Estimated by a model fitted to DFT

crystal & functional & remark & work of separation [J m⁻²] \\
\hline
Pa (101) [I4/mmm]/Nb5Te4 (100) [I4/m] interface & ML-estimated r2SCAN+rVV10 & - & 1.8 \\
V2C (110) [Pbcn]/ZrSi (001) [Cmcm] interface & ML-estimated r2SCAN+rVV10 & - & 3.58 \\
AgAuF4 (110) [I4/mcm]/InSb (110) [F-43m] interface & ML-estimated r2SCAN+rVV10 & - & 0.88 \\
LaSF (001) [P4/nmm]/Ca4Sb2O (001) [I4/mmm] interface & ML-estimated r2SCAN+rVV10 & - & 0.46 \\
ThIr5 (10-10) [P6/mmm]/TlInSe2 (211) [I4/mcm] interface & ML-estimated r2SCAN+rVV10 & this method failed a lab check: work of separation & 2.21 \\
NiB (111) [Cmcm]/Co (10-11) [P63/mmc] interface & ML-estimated r2SCAN+rVV10 & - & 4.49 \\
ErMg (110) [Pm-3m]/Ca2GeO4 (010) [Pnma] interface & ML-estimated r2SCAN+rVV10 & this method failed a lab check: work of separation & 1.47 \\
Ba2ZnBi2 (010) [Ibam]/PbCl2 (001) [Pnma] interface & ML-estimated r2SCAN+rVV10 & - & 0.54 \\
PdTe (10-10) [P63/mmc]/MoP (10-11) [P-6m2] interface & ML-estimated r2SCAN+rVV10 & - & 1.98 \\
Fe3C (110) [Pnma]/HgIn (10-14) [R-3m] interface & ML-estimated r2SCAN+rVV10 & - & 1.79 \\
HfO2 (100) [P42/nmc]/RuSb2 (110) [Pnnm] interface & ML-estimated r2SCAN+rVV10 & - & 0.84 \\
Pm-3m LaZn(100) on Pnma IrSi(101) & ML-estimated r2SCAN+rVV10 & - & 3.11 \\
Ca (001)/baddeleyite-structured HfO2 (−111) & ML-estimated r2SCAN+rVV10 & this method failed a lab check: a work of adhesion's change between two substrates & 1.31 \\
CuAu (110) [P4/mmm]/Ti4O5 (101) [I4/m] interface & ML-estimated r2SCAN+rVV10 & - & 3.12 \\
YPt2 (100) [Fd-3m]/ZnO (11-20) [P63mc] interface & ML-estimated r2SCAN+rVV10 & this method failed a lab check: work of separation & 2.56 \\
AgCu2PS4 (010) [Pmn21]/KF (100) [Fm-3m] interface & ML-estimated r2SCAN+rVV10 & - & 0.26 \\
Pm-3m YAg(110) on Pm-3m TmMg(110) & ML-estimated r2SCAN+rVV10 & - & 2.29 \\
YInO3 (10-10) [P63cm]/HfPdSn (100) [F-43m] interface & ML-estimated r2SCAN+rVV10 & - & 2.31 \\
Ni3P (110) [I-4]/SiSe2 (010) [Ibam] interface & ML-estimated r2SCAN+rVV10 & this method failed a lab check: work of separation & 0.7 \\
Pm-3m FeCo(110) on P-3m1 Ni2In3(10-10) & ML-estimated r2SCAN+rVV10 & - & 2.91 \\
Im-3m W(111) on P-3c1 Mg4Ta2O9(0001) & ML-estimated r2SCAN+rVV10 & this method failed a lab check: work of separation & 1.22 \\
ZrC (100) [Fm-3m]/TaN (100) [Fm-3m] interface & ML-estimated r2SCAN+rVV10 & - & 1.93 \\
PtCoO2 (0001) [R-3m]/Zr2Se (010) [Pnnm] interface & ML-estimated r2SCAN+rVV10 & - & 5.71 \\
Th (110) [Fm-3m]/ZnWO4 (010) [P2/c] interface & ML-estimated r2SCAN+rVV10 & this method failed a lab check: work of separation & 1.84 \\
Li (110) [Im-3m]/ZrSiO4 (110) [I41/amd] interface & ML-estimated r2SCAN+rVV10 & this method failed a lab check: work of separation & 1.45 \\
Mo2N (001) [I41/amd]/In (110) [I4/mmm] interface & ML-estimated r2SCAN+rVV10 & - & 1.98 \\
TaO2 (110) [P42/mnm]/Er (10-10) [P63/mmc] interface & ML-estimated r2SCAN+rVV10 & - & 3.51 \\
P63/mmc Ti2InN(0001) on C2/c GdNbO4(110) & ML-estimated r2SCAN+rVV10 & this method failed a lab check: work of separation & 2.23 \\
TiW (111) [Fd-3m] [bcc (111)]/SrPd5 (10-10) [P6/mmm] interface & ML-estimated r2SCAN+rVV10 & - & 5.1 \\
V3B2 (201) [P4/mbm]/Ta (110) [Im-3m] interface & ML-estimated r2SCAN+rVV10 & - & 5.57 \\
Cu2SnTe3 (010) [Imm2]/Hf3Si2 (100) [P4/mbm] interface & ML-estimated r2SCAN+rVV10 & - & 2.04 \\
PtIn2 (111) [Fm-3m]/YOF (0001) [R-3m] interface & ML-estimated r2SCAN+rVV10 & this method failed a lab check: work of separation & 0.35 \\